Estimated by a model fitted to DFT

## beta-silicon nitride [P6_3/m, No. 176], Y–vacancy complex (Y_Si–V_Si)
estimated HSE06 results
pairing energy ((Y_Si–V_Si)^{4-} from Y_Si^{1-} + V_Si^{3-}, positive if bound): -0.29 eV

## monoclinic HfO2 [P21/c], interstitial Cu next to interstitial N
estimated HSE06 results
pairing energy ((Cu_i–N_i)^{5+} from Cu_i^{2+} + N_i^{3+}, positive if bound): -0.95 eV